Machine-learning estimates, not calculations

Interstitial Co carrying total charge 0 in Al2O3 (corundum) was studied in ML-estimated r2SCAN, where its migration enthalpy equals 1.76 eV.
Within ML-HSE06, substitutional Ga on the O sublattice diffusing with a O vacancy with charge +1 in bixbyite In2O3 is found to have an energy barrier for diffusion (excluding formation) of 2.43 eV.